Machine-learning estimates, not calculations

Compound & Symmetry & Case & Theory & Result \\
\hline
3C-SiC & F$\bar{4}$3m & vacancy-assisted diffusion of substitutional cobalt on silicon sites, q=0 & ML-predicted r2SCAN & migration barrier 4.32 eV \\
polar orthorhombic HfO$_{2}$ & Pca2$_{1}$ & defect pair of carbon substituting for oxygen and tungsten substituting for hafnium & surrogate HSE06 & pairing energy (($\mathrm{C_{O}}$-$\mathrm{W_{Hf}}$)$^{2-}$ formed from $\mathrm{C_{O}}^{2-}$ + $\mathrm{W_{Hf}}^{0}$, positive = bound) 0.78 eV \\